Estimates, from a fitted model

Table. ML-estimated band gap [eV].
Ba0.16Pb0.84S = 1.2
RuS1.94O0.06 = 1.4
Co4V5Si4O22 = 2.1
NaBiS1.7O0.3 = 1.2
MgAg2SnSe4 = 1.5
MgSe0.96Te0.04 = 4.3
Cd4GeO6Co0.0045Ca0.0005 = 2.6
Na4MnGe2S6 = 2.5
H4Pb3C6Br0.2N5.8O8 = 3.9
Ba3Ge0.9Sm2.1Se8 = 2.0
samarium pyrogermanate = 5.0
orthorhombic TlAgS0.97Se0.03 (space group Pnma) = 1.0
KN = 1.5
Li5GaS3.98Se0.02 = 3.9
Mn2CdCrO6 = 1.5
La0.75Gd4Ga0.25AsS9 = 2.3